Estimated by a model fitted to DFT

crystal & theory & remark & work of separation [J/m²] \\
\hline
orthorhombic BaAg2(011)/cubic Ar(111) stack & estimated r2SCAN+rVV10 & this method failed a lab check: work of separation & 0.2 \\
rhombohedral Y2C(10-14)/tetragonal Pd4Se(001) stack & estimated r2SCAN+rVV10 & - & 3.9 \\
cubic YPt2(100)/orthorhombic ZrPtGe(100) stack & estimated r2SCAN+rVV10 & - & 3.7 \\
cubic Tl2PtCl6(110)/rhombohedral AlF3(10-14) stack & estimated r2SCAN+rVV10 & - & 0.6 \\
hexagonal NbN(10-10)/tetragonal MoSi2(110) stack & estimated r2SCAN+rVV10 & - & 2.1 \\
R3m NiS(10-11) on I4/mcm Nb5Si3(101) & estimated r2SCAN+rVV10 & - & 3.2 \\
tetragonal Pt2Si(101)/hexagonal InN(0001)A stack & estimated r2SCAN+rVV10 & this method failed a lab check: work of separation & 2.5 \\
tetragonal HfGeO4(001)/tetragonal ZrO2(100) stack & estimated r2SCAN+rVV10 & - & 2.5 \\